monoclinic CaMgGa2Ag2S6 (Cm) by ML-r2SCAN+rVV10 → lattice contribution to the thermal conductivity at 300 K (directional average, single isotope per element, r2SCAN + BTE) 0.9 W/m·K
rhombohedral ordered Hf0.5Ti1.5S3 (R-3), 300 K by ML-r2SCAN+rVV10 → κ_lat without phonon-isotope scattering 5 W/m·K
orthorhombic ordered Ge0.25Si0.75C (Pmn21), 300 K by ML-r²SCAN → κ_lat without phonon-isotope scattering 215 W/m·K
orthorhombic Bi2OTe2 (Cmc21), 300 K by ML-r²SCAN → κ_lat without phonon-isotope scattering 1.0 W/m·K
triclinic Na3LiSn2Pb2S8 (P-1), temperature: 300 by ML-r²SCAN → lattice contribution to the thermal conductivity at 300 K (directional average, single isotope per element, r2SCAN + BTE) 0.7 W/m·K
tetragonal Co2H31C46 (P422) by ML-r²SCAN → lattice contribution to the thermal conductivity at 300 K (directional average, single isotope per element, r2SCAN + BTE) 6 W/m·K
rhombohedral KLa3BeO6 (R32), 300 K by ML-r²SCAN → κ_lat without phonon-isotope scattering 2.4 W/m·K
Cs2Cd(SO3)2 (R-3m), at 300 K by ML-r²SCAN → κ_lat without phonon-isotope scattering 1.2 W/m·K
tetragonal BaY4S7 (I4/m), 300 K by ML-r2SCAN+rVV10 → κ_lat without phonon-isotope scattering 1.8 W/m·K
LaGa3O6 (I41/acd), temperature: 300 by ML-r²SCAN → lattice contribution to the thermal conductivity at 300 K (directional average, single isotope per element, r2SCAN + BTE) 4 W/m·K
Ca7NiC8O24 (P21), at 300 K by ML-r²SCAN → κ_lat without phonon-isotope scattering 1.3 W/m·K
monoclinic Mg2Sc2Te5 (Cm) by ML-r2SCAN+rVV10 → lattice contribution to the thermal conductivity at 300 K (directional average, single isotope per element, r2SCAN + BTE) 2.3 W/m·K
Rb2PbNp2Se6 (P-1), temperature: 300 by ML-r2SCAN+rVV10 → lattice contribution to the thermal conductivity at 300 K (directional average, single isotope per element, r2SCAN + BTE) 0.9 W/m·K
monoclinic SrCoP2O7 (P21/c), 300 K by ML-r2SCAN+U → κ_lat without phonon-isotope scattering 2.4 W/m·K
orthorhombic Mg21Zn3Hg8Se32 (Pnna), 300 K by ML-r²SCAN → κ_lat without phonon-isotope scattering 1.2 W/m·K
tetragonal Hg2SnS4 (I-42m) by ML-r2SCAN+rVV10 → lattice contribution to the thermal conductivity at 300 K (directional average, single isotope per element, r2SCAN + BTE) 0.7 W/m·K
monoclinic MgInCrS4 (C2/m), 300 K by ML-r²SCAN → κ_lat without phonon-isotope scattering 6 W/m·K
monoclinic Ca2AlOsO6 (P21/c) by ML-r²SCAN → lattice contribution to the thermal conductivity at 300 K (directional average, single isotope per element, r2SCAN + BTE) 8 W/m·K
rhombohedral Li6Mg2SnS6 (R-3) by ML-r2SCAN+rVV10 → lattice contribution to the thermal conductivity at 300 K (directional average, single isotope per element, r2SCAN + BTE) 2.1 W/m·K
RbNpCl5 (C2/c), at 300 K by ML-r2SCAN+rVV10 → κ_lat without phonon-isotope scattering 0.6 W/m·K
orthorhombic Cs2LiPO4 (Cmc21), 300 K by ML-r²SCAN → κ_lat without phonon-isotope scattering 1.0 W/m·K
orthorhombic AlO(NO3) (Pnma), 300 K by ML-r²SCAN → κ_lat without phonon-isotope scattering 4 W/m·K
ScGaF6 (Fm-3m), at 300 K by ML-r²SCAN → κ_lat without phonon-isotope scattering 7 W/m·K
monoclinic TlAgPd2F7 (C2/c), 300 K by ML-r²SCAN → κ_lat without phonon-isotope scattering 0.8 W/m·K